Values estimated by a neural network for real and hypothetical materials (not calculations)

[ML-r2SCAN] ZrPtAs2 (Cmcm, orthorhombic): Pugh ratio (K/G) = 3.09